- Mg31CuO32 (Pm-3m, cubic): ML-DD-r2SCANH with spin-orbit coupling predicted VBM–CBM gap 5.15 eV
- CaMnTeO6 (P312): ML-hybrid DFT (HSE06) predicted VBM–CBM gap 4.27 eV